1. In3Fe7Ni9Pd3Pt6 (space group P-42m, No. 111): ML-r²SCAN elastic constant C66 92 GPa
2. amorphous Bi57Zr33Si10 oxide: ML-r2SCAN+rVV10 (remark: a learned potential made the glass) mean bond length ⟨d⟩ 2.18 Å
3. NaAcGeO4 (space group Pnma): ML-r2SCAN shifted to the HSE06 gap optical absorption edge at 10 μm⁻¹ (direct transitions only) 6.4 eV
4. Cr4CuBe7 (space group P-3m1, No. 164): ML-r²SCAN reflectance at 633 nm 55 %
5. Ca2HoCu3O6 (space group P4/mmm, No. 123): ML-r²SCAN effective mass of electrons in the (001) plane 0.7 m0
6. Pd5C3In (space group Immm, No. 71): ML-r²SCAN net magnetization 0.00 μ_B/atom
7. InPbS (space group Pca21, No. 29): ML-r2SCAN+SOC VB spin splitting 31.8 meV
8. Hf2Cu4Nb2O13 (space group C2): ML-r²SCAN net magnetization 0.00 μ_B/atom
9. Mn4GeS8 (space group R-3m): ML-r²SCAN √⟨v_F²⟩ 2.9 ×10⁵ m/s
10. TaC (100) (Fm-3m)/Nb2C (100) (Pnma) stack: ML-r2SCAN+rVV10 work function difference (TaC minus Nb2C) 0.2 eV
11. Mg6ZrW2Se2S10 (space group P-3m1, No. 164): ML-r2SCAN+rVV10 predicted lowest direct bandgap 0.6 eV
12. Sc3Pd2Ga4 (space group C2/m, No. 12): ML-r²SCAN elastic constant C11 178 GPa
13. CaBa2FeH8 (space group P-3m1, No. 164): ML-r2SCAN+SOC VB spin splitting 0.0 meV
14. Rh5Ni2Ge (space group Pbam, No. 55): ML-r²SCAN formation energy with SOC -0.1 eV/atom
15. FeCa2P2 (space group P-3m1): ML-r2SCAN+rVV10 pressure coefficient of the band gap dE_g/dP -25 meV/GPa
16. ScNi2PtGa4 (space group R-3m, No. 166): ML-r²SCAN interband ε2 at 0.75 eV 40
17. In2CF2 (space group P-3m1, No. 164): ML-r2SCAN+rVV10 shifted to the HSE06 gap index of refraction along c at a wavelength of 589 nm 2.6
18. Hf2Nb4Al3Ge9 (space group C2221, No. 20): ML-r²SCAN interband ε2 at 1 eV 25
19. Al4Ag4TeSe4S3 (space group R3, No. 146), 300 K: ML-r2SCAN+rVV10 lattice thermal conductivity κL 0.6 W m-1 K-1
20. Fr2NaMoI6 (space group Fm-3m, No. 225): ML-r2SCAN+rVV10 CB1–CB2 separation within the CBM spin channel 0.3 eV
21. Li3PtF7 (space group Cm, No. 8): ML-r²SCAN largest longitudinal open-circuit electric field per unit uniaxial stress 72 mV m/N
22. Hf2Al (space group I4/mmm, No. 139): ML-r²SCAN resistivity–mean free path product along the best axis 10 ×10⁻¹⁶ Ω m²
23. HfNi4Rh (space group F-43m, No. 216): ML-r²SCAN CIELAB lightness L* 81
24. V6SiC4 (space group Cmcm, No. 63): ML-r²SCAN absorption cross section per unit volume of a small sphere in water from 700 to 1350 nm 4.6 μm²/μm³